tetragonal Re₂Nb₈O₇ (space group P4/mmm, tetragonal)
functional: ML-DFT-r2SCAN
plasma frequency: 3.6 eV

monoclinic BiTl₄F₇ (space group C2/m, monoclinic)
functional: ML-DFT-r2SCAN
electron effective mass: 0.7 m_e

orthorhombic sulfur monoxide (space group Cccm, orthorhombic)
functional: ML-r2SCAN+U
bulk modulus: 12 GPa

GaAs₀.₅Sb₀.₅/In₀.₈₁₂₅Ga₀.₁₈₇₅As₀.₃₁₂₅P₀.₆₈₇₅ heterojunction, coherently strained to (001)-oriented InP
functional: ML-HSE06 + SOC
remark: this method failed a lab check
electron barrier from the first layer into the second: -0.3 eV

GaAs₀.₆₈₇₅P₀.₃₁₂₅/In₀.₁₂₅Al₀.₈₇₅P₀.₈₁₂₅Sb₀.₁₈₇₅ heterojunction, coherently strained to (001)-oriented Si₀.₁₅₆₂₅Ge₀.₈₄₃₇₅
functional: ML-HSE06 + SOC
remark: this method failed a lab check
electron barrier from the first layer into the second: -0.3 eV

monoclinic Bi₂Zr₉Ba₁₂O₃₃(111̄) slab (space group Cc, monoclinic)
functional: ML-DFT-r2SCAN
surface energy: 1.0 J/m2

monoclinic Au₅Ag₄AlZr₂(111̄) slab (space group P2₁/m, monoclinic)
functional: ML-DFT-r2SCAN
surface energy: 1.2 J/m2

amorphous Cu₅₇Si₂₉Nb₁₄ alloy
functional: ML-DFT-r2SCAN
remark: a learned potential made the glass
formation energy: -0.1 eV/atom

monoclinic ScAgBaSe₃ (space group P2₁/m, monoclinic), praseodymium incorporated on the barium sublattice (Pr(Ba))
functional: ML-r2SCAN+rVV10 with HSE06 band edges
remark: further charges may be stable; 4f levels left out
transition level above valence band (+1/0): 1.4 eV

rhombohedral W₆MgS₈ (space group R3̄, rhombohedral)
functional: ML-DFT-r2SCAN
plasma frequency: 1.7 eV

ω-titanium, dilute Sb dopant
functional: ML-DFT-r2SCAN
heat of solution from its element: -1.3 eV

Sr₀.₅Pb₀.₅SnO₃/Sr₀.₅Pb₀.₅TiO₃ heterojunction, coherently strained to (001)-oriented KTaO₃
functional: an ML model of a dielectric-dependent hybrid + SOC
remark: this method failed a lab check
electron barrier from the first layer into the second: -0.4 eV

trigonal TiSc₂CN₂ (space group P3̄m1, trigonal)
functional: ML-DFT-PBEsol
resistivity at 300 K: 24 μΩ cm

monoclinic MgCu₂SiTe₃S (space group Cm, monoclinic), cerium incorporated on the magnesium sublattice (Ce(Mg)), in the growth limit that most favours this defect
functional: ML-r2SCAN+rVV10 with HSE06 band edges
remark: further charges may be stable
formation energy with Fermi level in mid gap: 1.7 eV

film of HfRh on silicon(110)
functional: ML-DFT-r2SCAN
interface energy: 0.0 J/m²

monoclinic Y₂Ca₂LiAsS₄ (space group C2/m, monoclinic)
functional: ML-DFT-r2SCAN
static dielectric constant: 17

Fm-3m Th(110) on Fm-3m CaF2(111)
functional: ML-r2SCAN+rVV10 with HSE06 band edges
remark: this method failed a lab check
electron barrier: 1.9 eV

film of VIr₃ on silicon(001), with La segregated at the interface
functional: ML-r2SCAN with HSE06 band edges
remark: this method failed a lab check
electron barrier: 0.5 eV

film of YPb₃ on germanium(110)
functional: ML-DFT-r2SCAN
interface energy: 0.2 J/m²

cubic Ti₃ErN₄ (space group Pm3̄m, cubic), neutral vacant nitrogen site (Vac(N)), in the nitrogen-rich limit
functional: ML-DFT-r2SCAN
formation energy: 3.0 eV

amorphous Mo67Y22Zr11 oxide
functional: ML-r2SCAN+rVV10
remark: a learned potential made the glass
Young's modulus: 57 GPa

hexagonal SnPdSr(112̄0) slab (space group P6₃/mmc, hexagonal)
functional: ML-RPBE
adsorption energy of H by RPBE: -0.2 eV

triclinic C₁₄H₂₀O₂ (space group P1̄, triclinic)
functional: ML-r2SCAN+rVV10
shear modulus: 6 GPa

monolayer PtSe2 on Ni(111)
functional: ML-r2SCAN+rVV10
unrelaxed work of separation: 1.6 J/m²